Surrogate-model predictions

| compound | theory | remark | work of separation [J m-2] |
|---|---|---|---|
| CoPt (101) (P4/mmm) on Ge (111) (Fd-3m) | estimated r²SCAN+rVV10 | this method failed a lab check: work of separation | 2.45 |
| TiC (100) (Fm-3m) on SrAgP (10-14) (P63/mmc) | estimated r²SCAN+rVV10 | this method failed a lab check: work of separation | 0.98 |
| Fe (110) (Im-3m) on Ba3SnO (100) (Pm-3m) | estimated r²SCAN+rVV10 | - | 1.94 |
| Y (0001) in contact with Y-terminated aluminium diboride-structured YB2 (11−21) | estimated r²SCAN+rVV10 | this method has passed no lab check, and failed one on pairs that react | 1.9 |
| TiAl (001) (P4/mmm) on MgBr2 (0001) (P-3m1) | estimated r²SCAN+rVV10 | this method failed a lab check: work of separation | 0.26 |
| MgAl2Se4 (0001) (R-3m) on MgF2 (100) (P42/mnm) | estimated r²SCAN+rVV10 | - | 0.18 |
| Ta3B2 (110) (P4/mbm) on TiIr3 (110) (Pm-3m) | estimated r²SCAN+rVV10 | - | 5.68 |
| MoSi2 (001) (I4/mmm) on SrHg (110) (Pm-3m) | estimated r²SCAN+rVV10 | - | 1.98 |
| GaSe (0001) (P-6m2) on BaO (100) (Fm-3m) | estimated r²SCAN+rVV10 | - | 0.3 |
| Yb (100) (Fm-3m) on TaB (010) (Cmcm) | estimated r²SCAN+rVV10 | - | 2.85 |
| Pb (110) (Fm-3m) on TiS3 (10-1) (P21/m) | estimated r²SCAN+rVV10 | this method failed a lab check: work of separation | 0.51 |
| Y (0001) in contact with trigonal boria-structured B2O3 (01−11) | estimated r²SCAN+rVV10 | this method failed a lab check: a work of adhesion's change between two substrates | 1.12 |
| NbN (10-12) (P-6m2) on TaMoN (001) (P4/nmm) | estimated r²SCAN+rVV10 | - | 2.98 |
| Pmmn TaNi3(001) on P21/c MoO2(100) | estimated r²SCAN+rVV10 | - | 2.2 |
| W (110) (Im-3m) on Li (111) (Im-3m) | estimated r²SCAN+rVV10 | - | 2.51 |
| Au (111) (Fm-3m) on ScB12 (110) (Fm-3m) | estimated r²SCAN+rVV10 | - | 2.8 |